ML estimates.

Formula; Space group; Case; Theory; Ionization potential [eV]
hexagonal ZnSe (zinc(II) selenide); No. 186; (10-18) surface; ML-r2SCAN+rVV10; 5.88
SrYTiN3; C2/c; (11-1) surface; ML-r2SCAN; 3.11